Machine-learning estimates, not calculations

Compound & Functional & Ideal work of separation (W$_{sep}$) [J m⁻²] \\
\hline
Fd-3m C(110) on I-42d AgAlTe2(110) & ML-r2SCAN+rVV10 & 1.6 \\